Please note that all values here are machine-learned estimates of the indicated method's results, not actual calculations or measurements. Some random noise has been added.

In ML-estimated r2SCAN, the impurity-modified work of separation associated with Au(001) deposited over 13.7 atoms of B per square nanometre on MnP-type IrSi(011) (remark: not checked against measurements) is about 1.4 J/m2.
This section concerns Cu(111) bonded to CaO(001) (rock salt structure) with an amount of H equivalent to 3/4 ML in between (remark: not checked against measurements), whose relaxed work of separation in ML-estimated r2SCAN is 0.7 J/m2.
At the ML-estimated r2SCAN level, the relaxed work of separation for Au(001) on O-ended delafossite-type PtCoO2(0001) with C at a dose of 1.3e15 cm^-2 where the two meet (remark: not checked against measurements) is 0.88 J/m².
The short answer is that the ML-estimated r2SCAN+rVV10 work of separation (relaxed, with the impurity staying on whichever surface gives the lower energy) for the Pt(111)/Ga-ended Ti2GaC(0001) (211 MAX structure) interface with an amount of C equivalent to 0.89 ML (remark: this method has passed no lab check, and failed one on pairs that react) is 1.3 J/m².
System: Al3Sc(111) in contact with anti-CdI2-type Ta2C(0001) across an interface containing 2.8 O atoms per square nanometre (remark: not checked against measurements); functional: ML-estimated r2SCAN; work of separation (relaxed, with the impurity staying on whichever surface gives the lower energy): 2.9 J/m2.
Density functional theory with ML-estimated r2SCAN puts the work of separation (relaxed separated slabs minus the joined interface, per unit area, with the impurity on its preferred side) for the CuPd(110)/MgF2(101) (rutile structure) junction incorporating N impurities at 3.9e14 cm⁻² (remark: not checked against measurements) at about 0.0 J/m2.
Estimated relaxed film-substrate work of separation for Zn(0001) on β-NaFeO2-type LiGaO2(100) with C at 4.2 atoms per nm² between them (remark: not checked against measurements) (ML-estimated r2SCAN): 1.1 J/m2.
We report the ML-estimated r2SCAN relaxed separation energy per unit area for the Ni(001)/TiN(001) (rock salt structure) interface after the addition of 2.5 atoms/nm² of O (remark: not checked against measurements) as about 1.8 J/m2.
Q: What is the ML-estimated r2SCAN+rVV10 work of separation (relaxed, with the impurity staying on whichever surface gives the lower energy) for NiAl(110) on HfN(001) (rock salt structure) with 0.19 ML of F trapped beneath the film (remark: this method has passed no lab check, and failed one on pairs that react)? A: 1.18 J/m².
With exchange and correlation described by ML-estimated r2SCAN+rVV10, the relaxed work of separation (cost per unit area of detaching the film, with the impurity on the more favourable face) for In(101) deposited over C at an areal density of 8.8 nm^-2 on TaN-ended ε-Fe2N-type Ta2N(11-21) (remark: this method has passed no lab check, and failed one on pairs that react) is about 1.0 J/m².
Evaluating the relaxed interfacial work of separation for the interface between Ir(111) and Sr-ended orthorhombic perovskite-type SrHfO3(010) containing F at an areal density of 3.0 nm^-2 (remark: not checked against measurements) with ML-estimated r2SCAN gives 0.7 J/m2.
Property: interfacial work of separation; system: an interface holding Cr at a dose of 4.2e14 cm^-2 between Na(110) and SrF2(111) (fluorite structure) (remark: not checked against measurements); ML-estimated r2SCAN value: 0.7 J/m2.
For a system consisting of Mo(110) on bixbyite-type Sc2O3(110) with C impurities at 4.4e14 cm⁻² trapped beneath the film (remark: this method failed a lab check: a work of adhesion's change between two substrates), the ML-estimated r2SCAN+rVV10 work of separation after relaxation is 1.66 J/m².
If you need the separation energy per unit area (after relaxation, impurity kept on the side that minimizes the energy) for Au(111) bonded to WB(112) (α-MoB structure) with an amount of B equivalent to 1.00 ML in between (remark: this method has passed no lab check, and failed one on pairs that react), ML-estimated r2SCAN+rVV10 gives about 1.7 J/m².
Property: relaxed work of separation (cost per unit area of detaching the film, with the impurity on the more favourable face); system: a film of Be(0001) on NiSi2(110) (fluorite structure) with 9.8 atoms of B per square nanometre at the interface (remark: this method has passed no lab check, and failed one on pairs that react); ML-estimated r2SCAN+rVV10 value: 2.1 J/m2.
The ML-estimated r2SCAN+rVV10 relaxed work of separation (cost per unit area of detaching the film, with the impurity on the more favourable face) for In(101) on rock salt-type NaF(001) with 4.4 O atoms per square nanometre where the two meet (remark: this method failed a lab check: a work of adhesion's change between two substrates) is 0.57 J/m2.
